Machine-learning estimates, not calculations

Task: estimate the surrogate r²SCAN+rVV10 result for K(100) [Im-3m] deposited on MoGe2(101) [Pnma].
Answer: separation work 1.3 J/m²

Task: estimate the surrogate r²SCAN+rVV10 result for P4/mbm Hf3Si2(110) on P21/m HfS3(001) (remark: this method failed a lab check: work of separation).
Answer: separation work 4.2 J/m²

Q: What does surrogate r²SCAN+rVV10 give for LaRh(001) [Cmcm] deposited on CoGe2(110) [Cmce]?
A: The separation work is 2.8 J/m².

Task: estimate the surrogate r²SCAN+rVV10 result for a CuPd(110)/rutile-type SiO2(110) stack (remark: this method failed a lab check: a work of adhesion's change between two substrates).
Answer: ideal work of separation (W_sep) 0.8 J/m²

Q: What does surrogate r²SCAN+rVV10 give for CuAl2(101) [I4/mcm] deposited on Ir2P(100) [Fm-3m]?
A: The separation work is 5.2 J/m².

Q: What does surrogate r²SCAN+rVV10 give for a Rh(001)/N-terminated MoN(11−20) stack (remark: this method has passed no lab check, and failed one on pairs that react)?
A: The ideal work of separation (W_sep) is 2.8 J/m².

Q: What does surrogate r²SCAN+rVV10 give for P43212 Cu2S(101) on Pnma CaSnO3(010)?
A: The separation work is 0.8 J/m².

Task: estimate the surrogate r²SCAN+rVV10 result for Ni3Se2(11-20) [R32] deposited on GeO2(110) [P42/mnm] (remark: this method failed a lab check: work of separation).
Answer: separation work 1.5 J/m²

Q: What does surrogate r²SCAN+rVV10 give for P63/mmc Dy(10-11) on Fd-3m Bi2Ru2O7(111)?
A: The separation work is 5.2 J/m².

Q: What does surrogate r²SCAN+rVV10 give for NiSi2(110) [Fm-3m] deposited on BiOF(001) [P4/nmm] (remark: this method failed a lab check: work of separation)?
A: The separation work is 0.4 J/m².

Q: What does surrogate r²SCAN+rVV10 give for Mo3Ga(111) [Pm-3n] deposited on BaZnOS(110) [Cmcm] (remark: this method failed a lab check: work of separation)?
A: The separation work is 2.8 J/m².

Q: What does surrogate r²SCAN+rVV10 give for I4/mmm TiGa3(001) on I-4 Cu2ZnSnS4(001) (remark: this method failed a lab check: work of separation)?
A: The separation work is 2.1 J/m².